Estimated by a model fitted to DFT

Crystal & Space group & System & Method & Remark & Result \\
\hline
theta-Al₂O₃ & - & defect pair of vanadium at an interstitial site and H at an interstitial site & ML-predicted DFT-HSE06 & - & association energy for (Hᵢ–vanadiumᵢ)⁻¹ formed from Hᵢ⁻¹ + vanadiumᵢ⁰ (isolated defects minus complex) 0.54 eV \\
low quartz (SiO₂) & - & defect pair of the vanadium interstitial and fluorine on the oxygen site & surrogate HSE06 & - & binding energy for F_O⁰ + vanadiumᵢ⁺¹ -> (F_O–vanadiumᵢ)⁺¹ (positive means attraction) 2.1 eV \\
monoclinic Ga2O3 & - & 1NN complex of one Ta atom in place of a host Ga atom with the Li_Ga substitutional defect & ML-HSE06 & shallow levels aren't counted & charge transition level (+2/+1) below the conduction band minimum 3.6 eV \\
4H-SiC & - & one Si atom in place of a host C atom next to the Nb-on-C substitution & ML-estimated HSE06 & - & binding energy (positive if they attract) (Nb_C(+2) + Si_C(+1) → Nb_C–Si_C(+3)) 0.25 eV \\
wurtzite AlN & P63mc & substitutional Mn on the Al site next to the Al monovacancy & estimated HSE06 & - & reaction energy gain for Mn_Al(+1) + v_Al(+1) → Mn_Al–v_Al(+2) 0.38 eV \\
zinc-blende GaAs & F-43m & In on Ga's site next to Zr on Ga's site & ML-estimated HSE06 & - & pair binding energy (In_Ga(0) + Zr_Ga(+1) → In_Ga–Zr_Ga(+1)) 0 eV \\
tetragonal ZrO2 & - & Ca_Zr–V_Zr pair, q = -6 & ML-HSE06 & - & migration barrier 2.88 eV \\
wurtzite GaN & - & O_int with charge -2 & surrogate HSE06 & - & long-range migration barrier 2.11 eV \\